Crystal  Space group  Case  Method  Remark  Result
a-ZrO2 covered by Lu3In  -  -  ML-r2SCAN meta-GGA  a learned potential made the glass  unrelaxed work of separation 4.4 J/m²
F4 Ge1  Pnma, orthorhombic  -  ML-r2SCAN+U+rVV10  -  mean electron effective mass 0.7 m_e
melt-quenched amorphous Ta0.63Si0.31La0.06O2.29  -  -  ML-HSE06 hybrid DFT  a learned potential made the glass  predicted gap with tail states 4.9 eV
Cr1 N4 Y2  P21/m, monoclinic  -  ML-HSE06 hybrid DFT  -  electronic permittivity 6.7
CoRh on amorphous ZrO2  -  -  ML-r2SCAN meta-GGA  a learned potential made the glass  unrelaxed work of separation 1.8 J/m²
InP/AlAs0.5Sb0.5 interface, (110) orientation, at the in-plane lattice constant of ZnS0.25Te0.75  -  -  ML-HSE06 + SOC  this method failed a lab check  electron barrier from the first layer into the second 0.6 eV
Hf1 Nb1 V4  F-43m, cubic  neutral Nb vacancy defect (Va_Nb), under niobium-rich conditions  ML-r2SCAN meta-GGA  -  formation energy 3.6 eV
Fm-3m PbS(100) on Immm Sr2PdO3(001)  -  -  ML-r2SCAN+rVV10  this method failed a lab check  work of separation 0.6 J/m²
Br1 F3 H1 K1 Sr3  P21/c, monoclinic  -  ML-r2SCAN meta-GGA  -  predicted band gap 1.1 eV
P4/mmm FePt(101) on Pnma BaCu2Se2(101)  -  -  ML-r2SCAN+rVV10 with HSE06 band edges  this method failed a lab check  electron barrier 1.0 eV
stack with a mixed oxide of boron (50%) and europium (50%) between amorphous SiO2 and amorphous HfO2  -  -  ML-r2SCAN meta-GGA  a learned potential made the glass; this method failed a lab check; the HfO2 is largely crystalline  threshold shift -0.34 V
Co5 Ir1  P4/mmm, tetragonal  -  ML-r2SCAN meta-GGA  -  predicted band gap 0.0 eV
N2 Sn1 Ti4 Zr1  P-6m2, hexagonal  -  ML-r2SCAN meta-GGA  -  plasma frequency 3.5 eV
cubic KY3F10  -  interstitial H (H_i), optimal growth conditions for forming the defect  ML-r2SCAN+rVV10 with HSE06 band edges  further charges may be stable  formation energy with Fermi level in mid gap 1.3 eV
Ga1 Sb1 Y2  Cmcm, orthorhombic  -  ML-r2SCAN+rVV10  -  shear modulus 44 GPa
interface between a-Hf0.6Mg0.4O1.6 and single-layer MoTe2  -  -  ML-r2SCAN with hybrid band edges  a learned potential made the glass; this method failed a lab check  electron barrier 2.3 eV
La1 O4 Ta1  I41/a, tetragonal  substitutional C on the O site (CO), optimal growth conditions for forming the defect  ML-r2SCAN with HSE06 band edges  further charges may be stable  formation energy with Fermi level in mid gap 3.6 eV
HfIr3/GaAs (100) metal-semiconductor junction  -  -  ML-r2SCAN with HSE06 band edges  this method failed a lab check  electron barrier 0.6 eV
(30-32) Al1 Re1 Se1 surface  P-62m, hexagonal  -  ML-RPBE  -  adsorption energy of OOH by RPBE 3.0 eV
Er1 Hf1 Si2 Zn1  Pmm2, orthorhombic  pair of Er_Si and Si_Er antisite defects, charge: 0  ML-r2SCAN meta-GGA  -  energy to exchange two nearby atoms 4.2 eV
P63/mmc BN(0001) on I-42d CuGaTe2(110)  -  -  ML-r2SCAN+rVV10 with HSE06 band edges  -  valence offset (film less substrate) -1.8 eV
bilayer ZnBi2O4  -  -  ML-r2SCAN+rVV10  this method failed a lab check  work of separation 0.45 J/m²
melt-quenched amorphous Si0.74P0.17B0.09O2.04  -  -  ML-r2SCAN meta-GGA  a learned potential made the glass  static dielectric constant 3.9
TiRe/ZnO (0001) metal-semiconductor junction  -  -  ML-r2SCAN with HSE06 band edges  this method failed a lab check  electron barrier -0.7 eV